Approximate values: calculated results with some random noise added.

With approximate hybrid DFT (HSE06), the metastable transition level below conduction band (0/-1) for the (O(i) + Zr(In)) complex in bixbyite indium sesquioxide (#206) is 1.3 eV.
Based on approximate hybrid DFT (HSE06), the metastable transition level below conduction band (+4/+3) for C on O's site next to F on O's site in HfO2 (Pca21) is estimated at about 2.81 eV.
At the approximate hybrid DFT (HSE06) level, the metastable transition level below conduction band (+1/0) for Mg on Hf's site next to N on O's site in HfZrO4 (Pc, an ordered alloy) (remark: the host may rearrange around Mg_Hf–N_O(0)) is about 3.6 eV.
When La on Zr's site next to La on Zr's site in ZrSiO4 (I41/amd) is treated with approximate hybrid DFT (HSE06), the metastable transition level below conduction band (+1/0) is about 6.27 eV.
Approximate hybrid DFT (HSE06) metastable transition level below conduction band (+2/+1) for the (Vac(N) + Ti(Si)) complex in beta-trisilicon tetranitride: about 6.1 eV.
The approximate hybrid DFT (HSE06) data give the metastable transition level below conduction band (+3/+2) for the (Hf(Al) + C(N)) complex in wurtzite aluminium nitride as 6.0 eV.
Within approximate hybrid DFT (HSE06), the metastable transition level below conduction band (+7/+6) for the N(O) defect in anatase titanium(IV) oxide (remark: the host may rearrange around N_O(+7); N_O(+7) may not be converged) comes to 1.7 eV.
What does approximate hybrid DFT (HSE06) give for the metastable transition level below conduction band (+1/0) of the (H(i) + Ge(Al)) complex in wurtzite aluminium nitride? 4.18 eV.
Approximate hybrid DFT (HSE06) puts the metastable transition level below conduction band (+2/+1) for the N(O) defect in periclase (magnesium monoxide) at 6.19 eV.
We report the approximate hybrid DFT (HSE06) metastable transition level below conduction band (0/-1) for the (Vac(Zn) + Si(Ga)) complex in monoclinic indium gallium zinc oxide (#10, modeled as an ordered alloy) as 1.85 eV.
The metastable transition level below conduction band (+6/+5) that approximate hybrid DFT (HSE06) assigns to S on O's site next to Ta on Hf's site in monoclinic HfO2 (P21/c) (remark: S_O–Ta_Hf(+5) may not be converged; the host may rearrange around S_O–Ta_Hf(+5); a level of S_O–Ta_Hf may be missing) is 5.64 eV.
Estimated metastable transition level below conduction band (0/-1) for Ti vacancy in anatase TiO2 (I41/amd) (remark: the host may rearrange around v_Ti(0)) (approximate hybrid DFT (HSE06)): 1.91 eV.
